Output of a DFT surrogate for known or invented materials.

Q: What does ML-r2SCAN+U give for MoNiCa2O6 (Cmc2_1)?
A: The hole mass is 5.5 m_e.